Compound, Symmetry, System, Method, Remark, Result
monoclinic Ni3Sn4(100)/rhombohedral Al2O3(01-12), -, -, ML-r2SCAN+rVV10, this method failed a lab check, ideal work of separation 1.29 J m-2
La6Te2W4O27, P-4, "W vacancy (V_W) diffusion, ion charge: 1, path: the easiest", ML-r2SCAN on a learned potential's paths, -, activation energy for migration 2.57 eV
Lu2MgAu2S5, P3m1, -, ML-HSEsol, -, total (electronic + ionic) dielectric constant 9.2
Y3AlS6, Cmc21, S vacancy, ML-DD-RSH-CAM, further charges may be stable, donor level (0/+) above E_v 3.27 eV
RbLiSnSe2, C2/m, -, ML-evGW0, -, estimated energy band gap 2.58 eV
Na5GeP3, Pnma, -, ML-r2SCAN+rVV10, -, conduction-band effective mass 1.04 mₑ
ScNi6Si6, P6/mmm, -, ML-DFT (r2SCAN), -, shear modulus μ 99 GPa
Th2Cu2Rh15, R-3m, (12-32) surface, ML-DFT (r2SCAN), -, E_surf 2.08 J m-2